Within ML-r2SCAN with HSE06 band edges, an O-for-P substitution (O(P)) in cobalt triphosphide skutterudite (at the defect's most favorable μ limit) (remark: further charges may be stable) is found to have a formation energy (E_F = E_g/2) of 2.15 eV. Within an ML model of a learned potential, a-Ga27As52Te10Se11 is found to have a density of 4.82 g cm⁻³. Within ML-r2SCAN+rVV10, titanyl nitrate (TiO(NO3)2) (P-4m2, tetragonal) is found to have a hole effective mass m_h* of 5.4 m₀. Mg4SiS6 (Cc, monoclinic) was studied in ML-r2SCAN+rVV10, where its hole effective mass m_h* equals 1.96 m₀.